Values estimated by a neural network for real and hypothetical materials.

With ML-DD-RSH-CAM, we obtain for an aluminum substitutional on hafnium in HfTl₂Se₃ in P2₁/m (remark: further charges may be stable) an acceptor ionization energy (-/0) of 0.0 eV.

With ML-r2SCAN, we obtain for amorphous Zn67Ga18Al8S7 oxide (remark: a learned potential made the glass) a static dielectric constant of 11.

With ML-r2SCAN+rVV10 with HSE06 band edges, we obtain for 1L-MoTe₂ contacted by Ti (0001) (remark: this method failed a lab check) a barrier height ΦBn of 0.6 eV.

Calculations on the (310) surface plane of CuFe₈ in I4/mmm with ML-r2SCAN yield a work function Φ of 4.0 eV.

Calculations on AlMgCuTe₃ in P2₁/c with ML-r2SCAN+rVV10 yield a formation energy per atom of -0.5 eV atom⁻¹.

With ML-HSE06, we obtain for SnK₂GeSb₂Te₇ in P2₁/c a predicted VBM–CBM gap of 1.0 eV.

Calculations on CaB₂Rh₂Pb₃O₁₀ in P-3m1 with ML-r2SCAN+rVV10 yield a K0 of 120 GPa.

Calculations on P-3m1 CaO2H2(0001) on P42/mnm SnO2(100) with ML-r2SCAN+rVV10 (remark: this method failed a lab check) yield an ideal work of separation (W_sep) of 0.3 J/m².

Calculations on GaZrHf₂ in P4/mmm with ML-r2SCAN, quasi-harmonic to first order yield a direction-averaged linear expansion coefficient αL(300 K) computed with the r2SCAN functional of 8 ppm/°C.

Calculations on Sn₂FeLi₃O₈ in P-1 with ML-r2SCAN yield a shear modulus G of 55 GPa.

Calculations on the (100) surface of CaTiSiO5 in C2/c (from the bulk band edges) with ML-r2SCAN yield an ionization potential (IP) of 7.3 eV.

Calculations on the (210) surface plane of GaSnSi in Pnma with ML-PBEsol yield an E_surf of 0.6 J/m².

With ML-r2SCAN, we obtain for non-crystalline Co₃₀Te₅₆Se₁₄ (remark: a learned potential made the glass) a static dielectric constant of 23.

Calculations on NaSnVO5 in C2/c with ML-r2SCAN yield a formation energy per atom of -2.2 eV atom⁻¹.

With ML-BEEF-vdW, on RPBE's structures, we obtain for the (110) surface plane of Er₄Sb₃ in I-43d a CO adsorption energy (BEEF-vdW) of -2.4 eV.

With ML-GW (G₀W₀@HSE06), we obtain for MoNb₄Hf in P-3m1 a predicted VBM–CBM gap of 0.3 eV.

With ML-r2SCAN+rVV10 with HSE06 band edges, we obtain for CoAl(110) on BaO-ended BaZrO3(001) (cubic perovskite structure) a barrier height ΦBn of 1.9 eV.

Calculations on Na₂ZnSiHgB₂S₈ in P1 with ML-r2SCAN (remark: without LO-TO splitting) yield a top zone-centre optical mode of 718 cm^-1.

Calculations on a TiN (100)/BiO₂ (11-1) Schottky contact with ML-r2SCAN+rVV10 with HSE06 band edges (remark: this method failed a lab check) yield a barrier height ΦBn of 0.4 eV.

With ML-r2SCAN, we obtain for a-Fe₇₈Sn₂₂ (remark: a learned potential made the glass) a gravimetric density of 7.8 g/cm³.

With ML-r2SCAN+rVV10 with HSE06 band edges, we obtain for Al on Te's site in Cs2Te3 in Cmc21 (remark: further charges may be stable) an acceptor ionization energy (-/0) of 1.1 eV.

Calculations on bilayer Pt2TlSe3 with ML-r2SCAN+rVV10 (remark: this method failed a lab check) yield a work of adhesion (Wad) of 0.48 J/m².

Calculations on VLi₅Cl₈ in R3m with ML-r2SCAN+U+rVV10 (remark: without LO-TO splitting) yield a top zone-centre optical mode of 391 cm^-1.

With ML-r2SCAN, we obtain for Ca4BiV4O11 in P-1 a conduction-band effective mass of 5 m_e.

Calculations on a neutral O vacancy in BaEuSi4O10 in P4/ncc (O-rich) with ML-r2SCAN+U yield a defect formation enthalpy ΔHf of 5.7 eV.

Calculations on the (0001) surface plane of SnGa₅Ba₅ in P-6m2 with ML-r2SCAN yield an E_surf of 0.5 J/m².

With ML-r2SCAN, we obtain for a Be₄B/Si (111) stack an areal energy density of the interface of 1.2 J/m².

With ML-r2SCAN+rVV10, we obtain for CuPdSr₂ in R3m a formation energy per atom of -0.3 eV atom⁻¹.

With ML-r2SCAN, we obtain for Ti₄Ag₂O₉ in P-3c1 a conduction-band effective mass of 4 m_e.

With ML-r2SCAN+rVV10 with HSE06 band edges, we obtain for an oxygen substitutional on sulfur in Sn₈In₆S₁₉ in P1 (in the growth limit that most favours this defect) (remark: further charges may be stable) a ΔHf (EF = E_VBM + Eg/2) of 0.5 eV.

With ML-r2SCAN, we obtain for the a-HfO₂–largely disordered Sc₃Pt interface, interfacial oxygen 2 nm⁻² (remark: a learned potential made the glass; this method failed a lab check) an effective work function of the metal on the dielectric of 3.4 eV.

With ML-r2SCAN+rVV10, we obtain for HfGeTe₄ in I-43d a predicted VBM–CBM gap of 0.5 eV.